Vanadium incorporated on the gallium sublattice in cubic Ga4AsP3 (P-43m) was studied in ML-r²SCAN with HSE06 band edges (remark: further charges may be stable), where its transition level above valence band (0/-1) equals 1.5 eV.

Within ML-DFT-r2SCAN, a (10-11)-oriented rhombohedral VNb2C2 surface (R3m) is found to have a work function of 3.6 eV.

A dilute Rh solute in Hf (P63/mmc) was studied in ML-DFT-r2SCAN, where its heat of solution from its element equals -0.2 eV.

Within ML-RPBE, a (10-11)-oriented rhombohedral Bi9Ni13Mn9Y6 surface (R3) is found to have an adsorption energy of H by RPBE of -0.6 eV.

CoTiP glass (atomic ratio Co:Ti:P = 45:14:41) was studied in ML-DFT-r2SCAN (remark: a learned potential made the glass), where its formation energy equals -0.5 eV/atom.

Within ML-DFT-r2SCAN, a (0001)-oriented trigonal SrAs2O6 surface (P-31m) (from the bulk band edges) is found to have an ionization potential of 4.4 eV.

CsK2Ag3Sb2 (R-3m) was studied in ML-r²SCAN+rVV10, where its mean lattice thermal conductivity with one isotope of each element at 300 K by the Boltzmann equation in r2SCAN equals 0.8 W/(m K).

a Ge0.0625Si0.9375/Sn0.03125Si0.96875 heterostructure grown on Si0.5Ge0.5(001) was studied in ML-HSE06 with spin–orbit coupling (remark: this method failed a lab check), where its hole barrier from the first layer into the second equals 0.0 eV.

Within ML-r²SCAN+rVV10, triclinic C8H5Mn2HfO8 (P-1) is found to have a formation energy of -1.1 eV/atom.

Within ML-r²SCAN+U, monoclinic YMn2NiO4 (Cm) is found to have an estimated band gap of 0.7 eV.

rhombohedral Cs8N21OH (R-3m) (at 300 K) was studied in ML-DFT-r2SCAN, where its isotopically pure lattice thermal conductivity equals 0.5 W/(m K).

Within ML-RPBE, the (001) surface of Gd2Ni2Al (Immm) is found to have an adsorption energy of H by RPBE of -0.3 eV.

Within ML-DFT-HSE06, the (111) surface of Ba2La2ZnIn2Te7 (C2/m) (from the bulk band edges) is found to have an ionization potential of 4.2 eV.

Within ML-DFT-r2SCAN, trigonal Tc2Gd2O7 (P31c) is found to have an electron effective mass of 4 m_e.

Within ML-r²SCAN+rVV10, monoclinic GaAsSe (Pm) is found to have a bulk modulus of 25 GPa.

SrWON2 (P31) was studied in ML-DFT-r2SCAN, where its bulk modulus equals 148 GPa.